Estimates for ideal, clean interfaces

- KMnF$_3$ (111)/Sr$_2$PdO$_3$ (001): ML-estimated r2SCAN+rVV10 work of separation 0.7 J/m^2
- PbF$_2$ (110)/MgSc$_2$S$_4$ (110): ML-estimated r2SCAN+rVV10 work of separation 0.9 J/m^2
- Pa-3 PdAs2(100) on P63/mmc Co(0001): ML-estimated r2SCAN+rVV10 work of separation 2.5 J/m^2
- β-W (110)/tetragonal GeO$_2$ (110): ML-estimated r2SCAN+rVV10 (remark: this method failed a lab check: work of separation) work of separation 2.3 J/m^2